Learned estimates of DFT results for known or invented materials (not first-principles results).

formula, theory, result
cubic LaAlO3(110) grown on hexagonal CdS(10-10), ML-r2SCAN+rVV10 with HSE06 band edges, valence band discontinuity ΔE_v (positive if higher in LaAlO3) -1.24 eV
I-42d AgInS2(110) on I4/mmm Ba2HfS4(001), ML-r2SCAN+rVV10 with HSE06 band edges, valence band discontinuity ΔE_v (positive if higher in AgInS2) 0.45 eV